formula; space group; functional; refractive index at 589 nm
GaCCl6F; P-1; ML-r2SCAN+rVV10 shifted to the HSE06 gap; 1.70